# Approximate values from a learned model for real and hypothetical materials

Task: estimate the ML-HSE06 + spin-orbit coupling result for Zn0.625Cd0.375Te/Hg0.125Cd0.875Te on CdTe(001) (remark: this method failed a lab check).
Answer: electron barrier from the first layer into the second -0.37 eV

Q: What does ML-r2SCAN+D3 give for melt-quenched amorphous antimony-selenium-sulfur (14 at.% Sb, 24 at.% Se and 62 at.% S) (remark: a learned potential made the glass)?
A: The predicted gap without tail states is 1.56 eV.

Task: estimate the ML-r2SCAN result for a-SiO2/(Lu,Pa)O_x/a-HfO2 (Lu:Pa = 50:50 in the interlayer) (remark: a learned potential made the glass; this method failed a lab check; the HfO2 is largely crystalline).
Answer: threshold shift -0.093 V

Task: estimate the ML-r2SCAN result for hexagonal Fe2ZrSi (P63/mmc, hexagonal).
Answer: plasma frequency 2.68 eV

Task: estimate the ML-HSE06 + spin-orbit coupling result for the AlP–In0.125Al0.875As heterointerface on Al0.8125Ga0.1875P(001) (remark: this method failed a lab check).
Answer: electron barrier from the first layer into the second 0.12 eV

Q: What does ML-r2SCAN+rVV10 give for triclinic Ag2TeSnSe2S2 (P1, triclinic)?
A: The formation energy is -0.16 eV/atom.

Task: estimate the ML-r2SCANh result for trigonal NaTb2Bi3P8O28 (P3c1, trigonal) (remark: 4f levels left out).
Answer: predicted band gap 5.28 eV

Task: estimate the ML-HSE06 on a learned potential's paths result for germanium vacancy (V_Ge) diffusion in orthorhombic GeTe (Pnma, orthorhombic) (ion charge: 2, path: the easiest).
Answer: migration barrier 0.91 eV

Task: estimate the ML-HSE06 result for boron at the silicon position in tetragonal SiO2 (I-42d, tetragonal) (remark: further charges may be stable).
Answer: transition level above valence band (0/-1) 2.10 eV

Q: What does ML-r2SCAN give for triclinic Ba3La7Cr7Ti3O30 (P1, triclinic) (at 300 K)?
A: The isotopically pure lattice thermal conductivity is 4.2 W/(m K).

Task: estimate the ML-r2SCAN result for the (111) face of orthorhombic SrAt2 (Pbca, orthorhombic).
Answer: ionization potential 6.02 eV

Task: estimate the ML-r2SCAN result for trigonal Ca3Ni2Au2As4 (P-3m1, trigonal).
Answer: formation energy -0.82 eV/atom

Q: What does ML-r2SCAN+rVV10 with HSE06 band edges give for Fm-3m SrTe (100) on top of Imma BaPbO3 (121)?
A: The valence offset (film less substrate) is 1.18 eV.

Task: estimate the ML-r2SCAN result for the (100) surface of BaPtMg (I41md).
Answer: surface energy 0.64 J/m2

Q: What does ML-r2SCAN give for NiRh6Ga (C2/m)?
A: The bulk modulus is 249 GPa.

Q: What does ML-r2SCAN give for the (110) face of tetragonal LaInO3 (P4mm, tetragonal) (from the bulk band edges)?
A: The ionization potential is 5.69 eV.